Approximate values: calculated results with some random noise added.

The approximate DFT (r2SCAN) prediction for the upper limit on E_mig for 3D diffusion of vacancy-assisted diffusion of substitutional Mg on Al sites in wurtzite AlN (4- charge state) (remark: The guest and the vacancy have formal charges of one sign, so they may repel, and be kept together only by the definition) is about 2.76 eV.
As for the F impurity in Al at T = 800 K, the E_seg at the most stable site with approximate DFT (r2SCAN) comes out at -0.8 eV.
Method: approximate hybrid DFT (HSE06); property: (0/2+) transition level below the conduction band; structure: N_O in hexagonal La2O3 (remark: the host may rearrange around N_O(+2)); value: 3.16 eV.
Using approximate hybrid DFT (HSE06), we find that the E_bind for neutral pair from neutral constituents (energy released on pairing) for the Li_Ga–C_Ga complex in wurtzite GaN (P63mc) is 3.81 eV.
